Neural-network predictions for real and hypothetical materials.

[ML-r²SCAN] IrCa3N3 (P6_3/m): 11 component of the elastic stiffness tensor in Voigt notation = 136 GPa